# A fitted model's guesses for possibly hypothetical materials (not calculations)

an ML model of a dielectric-dependent hybrid + spin-orbit coupling run on interface of AgTa0.75Nb0.25O3 with calcium zirconate on a (001) BaTiO3 substrate (remark: this method failed a lab check) finished: CBO (CaZrO3 − AgTa0.75Nb0.25O3) = 2.21 eV
ML-r2SCAN+rVV10 run on NaTlF4 (P4/mmm) finished: incompressibility = 77 GPa
ML-r²SCAN run on Sc4U2Sn3Sr3 (Pm) finished: predicted VBM–CBM gap = 0.00 eV
ML-r²SCAN run on YFe7 (Fm-3m) finished: ΔE_f = 0.16 eV atom⁻¹
ML-r2SCAN+rVV10 run on MoSi2N4 monolayer contacted by tantalum carbide (100) finished: unrelaxed work of separation W_sep = 0.48 J/m²
ML-r²SCAN run on Sc3Ga4 (C2/m) finished: predicted VBM–CBM gap = 0.00 eV
ML-GGA-PBEsol run on Ca2Zr2N3 (R-3m) finished: incompressibility = 92 GPa
ML-r²SCAN run on Ta2Co5Ir (P4_2/mnm) finished: plasma frequency = 2.93 eV